These notes report only estimates from a machine-learned model of what the named methods would give, not calculations or measurements. Some random noise has been added.

For a pair of adjacent defects in β-Ga2O3 comprising a single vanadium atom replacing Ga and a single Br atom replacing O, the pair binding energy (neutral charge states, negative if unbound) at the ML-predicted HSE06 level of theory is about -1.1 eV.
The table lists the ML-predicted r2SCAN interfacial dopant segregation energy for a single Zn interstitial at an interface site in the Tl/Si(001) stack (remark: an idealized interface) as -1.6 eV.
ML-predicted HSE06 predicts the pair binding energy (energy of the isolated neutral defects minus that of the neutral pair) for the Ta interstitial and an extra Ta atom between lattice sites on neighbouring sites in bixbyite In2O3 to be 0.17 eV.
In the ML-predicted HSE06 description of the nearest-neighbour pair of Si on a host lattice site and substitutional Hf on the Ge site in Ge (Fd-3m), the neutral binding energy (referenced to the two isolated neutral defects, positive if pairing is favoured) is 0.41 eV.
According to ML-predicted r2SCAN, the bulk-to-interface transfer energy (dopant energy at the best interface site minus that in the semiconductor) for Hf at an interstitial site at the junction of Ca5Ge3 and Si(110) (remark: an idealized interface) equals -1.3 eV.
In the case of Cd(0001) on HfO2(001) (tetragonal zirconia structure) with Ti at 13.5 atoms per nm² trapped beneath the film (remark: this method failed a lab check: a work of adhesion's change between two substrates), the interfacial work of separation from ML-predicted r2SCAN+rVV10 is 2.1 J/m2.
Using ML-predicted HSE06, we find that the trapping energy (energy released when the neutral cluster binds one more neutral interstitial) for a monovacancy with three Sn substituted in its first shell in silicon with Hf at an interstitial site attached is about 1.88 eV.
Using ML-predicted HSE06, we find that the complex binding energy (sum of the two neutral formation energies minus that of the neutral pair) for Ca occupying one Ge site immediately neighbouring Pt on the Ge sublattice in Ge (Fd-3m) is 1.3 eV.
Note that the ML-predicted r2SCAN interfacial dopant segregation energy for the Mo_i defect at the interface that Si(111) forms with Mo3Ge (remark: an idealized interface) is -2.74 eV.
The ML-predicted r2SCAN+rVV10 data give the relaxed separation energy per unit area for Ag(111) on B-ended TaB2(0001) (aluminium diboride structure) with 8.7e14 atoms/cm² of H between them (remark: this method has passed no lab check, and failed one on pairs that react) as 1.6 J/m².
When a layer of Ta(110) on a substrate of LiYF4(101) (scheelite structure) with 4.4 N atoms per square nanometre sandwiched between them (remark: not checked against measurements) is treated with ML-predicted r2SCAN, the relaxed adhesion energy (work per area to split the interface, minimized over which surface keeps the impurity) is about 0.7 J/m².
